Rough figures, taken from calculations and perturbed at random

[approximate r²SCAN] ordered zinc-blende SiGe, interstitial Mn diffusion, singly positive, unpaired electrons: 4: migration barrier (in all three dimensions) = 0.99 eV
[approximate r²SCAN] zinc(II) selenide, Se-vacancy-assisted migration of Se-site Cl, triply positive (remark: The guest and the vacancy have formal charges of one sign, so they may repel, and be kept together only by the definition): migration barrier (in all three dimensions) = 1.81 eV
[approximate HSE06] θ-aluminium oxide, interstitial Fe diffusion, singly positive, unpaired electrons: 3: migration barrier (along [0 1 0]) = 0.21 eV
[approximate r²SCAN] wurtzite beryllia, interstitial Zn diffusion, net charge 0: migration barrier (within the (0 0 1) plane) = 0.93 eV
[approximate r²SCAN] InGaZnO4 (P2/m), Ta migration by the interstitial mechanism, ordered crystalline, charge +5 (remark: The r2SCAN search in the smaller supercell gave a path whose top lies 0.4 eV above this path's highest saddle in that same cell; In r2SCAN a form with the displaced host atom further from the guest, or the host further rearranged, lies up to 1.2 eV below the lowest compact form): migration barrier (along [0 1 0]) = 1.61 eV
[approximate r²SCAN] germanium, interstitial As diffusion, singly positive: migration barrier (in all three dimensions) = 0.01 eV
[approximate r²SCAN] gallium(III) antimonide, interstitial C diffusion, net charge 0: migration barrier (in all three dimensions) = 0.65 eV
[approximate r²SCAN] α-quartz germanium oxide, interstitial Co diffusion, doubly positive, unpaired electrons: 3: migration barrier (along [0 0 1]) = 0.08 eV
[approximate r²SCAN] tetragonal stannous oxide, interstitial Zr diffusion, doubly positive (remark: In r2SCAN a form with the displaced host atom further from the guest, or the host further rearranged, lies up to 0.6 eV below the lowest compact form; The lowest form's or the saddle's largest moves, in the smaller cell and then in HSE06, add up to over 0.8 Å, so HSE06's value is less sure): migration barrier (within the (0 0 1) plane) = 1.93 eV
[approximate r²SCAN] monoclinic zirconium oxide, interstitial Sn diffusion, net charge +4: migration barrier (along [1 0 1]) = 2.64 eV
[approximate HSE06] Sc2O3 (Ia-3), Co migration by the interstitial mechanism, bixbyite, charge +3 (remark: r2SCAN's barrier changed by -0.30 eV from the smaller supercell to the larger, so it may not be converged in the cell's size; At the highest saddle the closed shell isn't the lowest electronic state; If the spin changes on the way, to 2 unpaired electrons, the barrier in r2SCAN in the smaller cell could be as low as 2.16 eV; If the spin changes on the way, to 4 unpaired electrons, the barrier in r2SCAN could be as low as 2.07 eV; If the spin changes on the way, to 4 unpaired electrons, the barrier in HSE06 could be as low as 1.94 eV): migration barrier (in all three dimensions) = 2.9 eV
[approximate r²SCAN] 3C-carborundum, interstitial Pd diffusion, singly positive, unpaired electrons: 1: migration barrier (in all three dimensions) = 1.51 eV
[approximate HSE06] cadmium(II) telluride, interstitial P diffusion, singly negative (remark: In r2SCAN, at the highest saddle, a mostly filled level lies 0.28 eV above the host's conduction edge, so with that method's gap the defect may not hold this charge there): migration barrier (in all three dimensions) = 0.63 eV
[approximate r²SCAN] SnO2 (P42/mnm), As migration by the interstitial mechanism, rutile, charge +3 (remark: r2SCAN's barrier changed by -0.36 eV from the smaller supercell to the larger, so it may not be converged in the cell's size): migration barrier (in all three dimensions) = 1.8 eV
[approximate r²SCAN] ruthenium metal, Ru-vacancy-assisted migration of Ru-site Mo: migration barrier (in all three dimensions) = 1.64 eV
[approximate HSE06] β-gallia, interstitial P diffusion, net charge +5 (remark: In r2SCAN a form with the displaced host atom further from the guest, or the host further rearranged, lies up to 0.2 eV below the lowest compact form): migration barrier (along [0 1 0]) = 1.89 eV
[approximate r²SCAN] ordered zinc-blende InGaAs2, interstitial Ni diffusion, net charge 0: migration barrier (in all three dimensions) = 0.82 eV
[approximate r²SCAN] diamond-cubic carbon, interstitial Br diffusion, singly positive: migration barrier (in all three dimensions) = 5.95 eV
[approximate HSE06] rhombohedral lithium metatantalate, interstitial W diffusion, net charge +6 (remark: In r2SCAN a form with the displaced host atom further from the guest, or the host further rearranged, lies up to 0.2 eV below the lowest compact form; In r2SCAN the search met a form with two or more host atoms on other elements' sites, 3.4 eV under the path's top; The lowest form's or the saddle's largest moves, in the smaller cell and then in HSE06, add up to over 0.8 Å, so HSE06's value is less sure): migration barrier (in all three dimensions) = 5 eV
[approximate r²SCAN] metallic rhodium, Rh-vacancy-assisted migration of Rh-site Si: migration barrier (in all three dimensions) = 1.3 eV
[approximate r²SCAN] magnesia, interstitial Fe diffusion, doubly positive, unpaired electrons: 4: migration barrier (in all three dimensions) = 0.58 eV
[approximate r²SCAN] zinc telluride, interstitial Na diffusion, singly positive: migration barrier (in all three dimensions) = 1.1 eV
[approximate HSE06] rhombohedral yttrium oxide fluoride, Y-vacancy-assisted migration of Y-site La, triply negative: migration barrier (within the (0 0 1) plane) = 3.95 eV
[approximate r²SCAN] gallium(III) arsenide, interstitial N diffusion, net charge 0, unpaired electrons: 1: migration barrier (in all three dimensions) = 1.61 eV
[approximate HSE06] Si2N2O (Cmc21), Pd migration by the interstitial mechanism, orthorhombic, charge 0: migration barrier (along [0 0 1]) = 0.66 eV
[approximate r²SCAN] HfO2 (Pca21), Pd migration by the interstitial mechanism, polar orthorhombic, charge +2: migration barrier (along [0 0 1]) = 2.41 eV
[approximate r²SCAN] La2O3 (P-3m1), Mg migration by the interstitial mechanism, hexagonal, charge +2 (remark: The lowest form's or the saddle's largest moves, in the smaller cell and then in HSE06, add up to over 0.8 Å, so HSE06's value is less sure): migration barrier (within the (0 0 1) plane) = 1.08 eV
[approximate HSE06] gallium(III) nitride, interstitial Mo diffusion, doubly positive, unpaired electrons: 2: migration barrier (within the (0 0 1) plane) = 1.67 eV
[approximate r²SCAN] molybdenum, Mo-vacancy-assisted migration of Mo-site Ru: migration barrier (in all three dimensions) = 1.35 eV
[approximate r²SCAN] zinc-blende boron monoarsenide, As-vacancy-assisted migration of As-site Te, doubly negative (remark: In r2SCAN the search met a form with two or more host atoms on other elements' sites, 8.0 eV under the path's top; The r2SCAN search in 64 sites also met a path whose top is at only about 7.8 eV; The program warned of excitonic_instability at the lowest form or on the highest hop, so an electronic state may not be the lowest): migration barrier (in all three dimensions) = 8.75 eV
[approximate r²SCAN] elemental silver, Ag-vacancy-assisted migration of Ag-site In: migration barrier (in all three dimensions) = 0.29 eV
[approximate HSE06] bulk 2H-tungsten(IV) selenide, interstitial N diffusion, net charge 0, unpaired electrons: 1: migration barrier (within the (0 0 1) plane) = 2.24 eV